HoHP4O12 (I4/m), Ce on Ho's site | ML-r2SCAN with HSE06 band edges (remark: further charges may be stable; 4f levels left out) | (+1/0) defect level below the bottom of the conduction band: 4.74 eV
tetragonal MgS5Sr4 (I4, no. 79) | ML-DFT-r2SCAN | Debye characteristic temperature: 353 K
trigonal Gd8Lu2O15 (P-3m1, no. 164) | ML-DFT-r2SCAN | highest magnetic moment on any atom: 7.0 μB
monoclinic Cd2NbO12V3Y2 (Pc, no. 7) | ML-r2SCAN+U | DOS effective mass m*_DOS (holes): 6.9 m0
Y2PdAl4Ge2 (I4/mmm) | ML-DFT-r2SCAN | elastic stiffness constant C66: 60.2 GPa
Sc2Zn5Ga (Cmcm) | ML-DFT-r2SCAN | 550 nm reflectance: 51.0 %
tetragonal GaLaZn3 (I4mm, no. 107) | ML-DFT-r2SCAN | vl: 4.50 km s⁻¹
BiSeI (Pnma) | ML-r2SCAN+rVV10 shifted to the HSE06 gap | birefringence (λ = 589 nm): 0.59
K(110) on MgTiO3(0001) (ilmenite structure) | ML-r2SCAN+rVV10 (remark: this method failed a lab check) | work of adhesion (limited to the metal's work of cohesion): 0.280 J/m2
tetragonal AlGe2LaNi (I-4m2, no. 119) | ML-DFT-r2SCAN | dip reflectivity R_dip: 46.1 %
β-AgCuO4P | ML-r2SCAN shifted to the HSE06 gap | V-number: 13.3
cubic BaS(100) deposited on tetragonal CdZnTe2(100) [zincblende (110)] | ML-r2SCAN+rVV10 with HSE06 band edges | conduction band step from CdZnTe2 to BaS: 0.42 eV
triclinic C22H16Cd3As30S6 (P-1, no. 2) | ML-r2SCAN+rVV10 | splitting of the top two valence bands: 0.055 eV
HfTaIrSi2 (C2/m) | ML-DFT-r2SCAN | elastic stiffness constant C44: 119.1 GPa
Ba2MgIr4Al3 (P-4m2) | ML-DFT-r2SCAN | interband part of Im ε(ω) at a photon energy of 1.5 eV: 24.1
cubic ZrB12(110)/AgInGe(110) (F-43m) interface | ML-r2SCAN+rVV10 with HSE06 band edges (remark: this method failed a lab check) | hole injection barrier: 0.30 eV